Surrogate-model predictions

compound	functional	remark	work of separation [J/m²]
Pm-3m UO3(100) on Pm-3m KMgF3(100)	surrogate r2SCAN+rVV10	-	0.7
C2/m Ni3Sn4(001) on Pm-3m RuAl(110)	surrogate r2SCAN+rVV10	-	3.1
cubic thorium mononitride (100)/orthorhombic calcium titanate (010) interface	surrogate r2SCAN+rVV10	this method failed a lab check: work of separation	2
monoclinic niobium pentoxide (001)/hexagonal manganese telluride (10-12) interface	surrogate r2SCAN+rVV10	-	0.6
titanium disilicide (001) [Cmcm]/orthorhombic dinickel silicide (101) interface	surrogate r2SCAN+rVV10	-	3.5
hexagonal molybdenum phosphide (0001)/tetragonal AlInP₂(001) [zincblende (100)] interface	surrogate r2SCAN+rVV10	this method failed a lab check: work of separation	3.4
orthorhombic zinc orthostannate (001) [spinel (100)]/cubic SnF₃(100) interface	surrogate r2SCAN+rVV10	-	0.8
face-centered cubic gold(111)/cubic TiIr₃(111) interface	surrogate r2SCAN+rVV10	-	3.4
hexagonal tungsten mononitride (0001)/NaCl-type potassium iodide (100) interface	surrogate r2SCAN+rVV10	this method failed a lab check: work of separation	0.7
P42/mnm MoO2(001) on P63/mmc V2AlC(0001)	surrogate r2SCAN+rVV10	-	3.8
cubic Ta₃Al₂C(110)/cubic LaMg(110) interface	surrogate r2SCAN+rVV10	-	2.8
orthorhombic Pd₃Te₂(010)/trigonal magnesium antimonide (0001) interface	surrogate r2SCAN+rVV10	this method failed a lab check: work of separation	1.4
P-4m2 Ga2AsP(001) [zincblende (100)] on Pnma SrHfO3(101)	surrogate r2SCAN+rVV10	-	1.5
fluorite-type PtIn₂(111)/rhombohedral silver indium oxide (01-12) interface	surrogate r2SCAN+rVV10	this method failed a lab check: work of separation	1
titanium disilicide (001) [Fddd]/rhombohedral GST124(0001) interface	surrogate r2SCAN+rVV10	this method failed a lab check: work of separation	1.2
cubic manganese selenide (100)/cubic Cu₃VS₄(100) interface	surrogate r2SCAN+rVV10	-	1
osmium(0001)/lanthanum indate (100) (orthorhombic perovskite type) interface	surrogate r2SCAN+rVV10	this method failed a lab check: a work of adhesion's change between two substrates	2
monoclinic titanium monoxide (001)/orthorhombic dimolybdenum carbide (111) interface	surrogate r2SCAN+rVV10	-	3.1
P41212 Ti5Si4(101) on Fm-3m ZrC(100)	surrogate r2SCAN+rVV10	-	2.5
β-Co(111)/cubic BaNbO₃(100) interface	surrogate r2SCAN+rVV10	-	2.4
cubic argon(100)/monoclinic bismuth vanadate (010) interface	surrogate r2SCAN+rVV10	-	0.2
hexagonal SrAg₅(11-21)/hexagonal YCu₅(10-10) interface	surrogate r2SCAN+rVV10	-	2
CaCu5-type ThIr₅(0001)/cubic perovskite rubidium calcium fluoride (100) interface	surrogate r2SCAN+rVV10	this method failed a lab check: work of separation	0.9
hexagonal yttrium disilicide (10-10)/orthorhombic perovskite yttrium scandate (001) interface	surrogate r2SCAN+rVV10	this method failed a lab check: work of separation	1.4
Fm-3m Ni(100) on P42/mnm CrO2(100)	surrogate r2SCAN+rVV10	-	1.9
I-4 Zr3Te(110) on I4/mmm Sr3Ti2O7(001)	surrogate r2SCAN+rVV10	this method failed a lab check: work of separation	2.1
cubic scandium trialuminide (110)/hexagonal titanium monoselenide (10-10) interface	surrogate r2SCAN+rVV10	-	1.5
WC-type zirconium monotelluride (10-10)/orthorhombic zinc chloride (100) interface	surrogate r2SCAN+rVV10	this method failed a lab check: work of separation	0.4
cobalt aluminide (110)/Hf-terminated strontium hafnate (101) (orthorhombic perovskite type) interface	surrogate r2SCAN+rVV10	this method failed a lab check: a work of adhesion's change between two substrates	1.7
magnesium(0001)/cobalt monosilicide (110) (FeSi type) interface	surrogate r2SCAN+rVV10	this method has passed no lab check, and failed one on pairs that react	2
tetragonal MnGa(001)/orthorhombic lanthanum indate (100) interface	surrogate r2SCAN+rVV10	this method failed a lab check: work of separation	2.2
cubic TiRu(100)/trigonal V₆C₅(0001) interface	surrogate r2SCAN+rVV10	-	5.6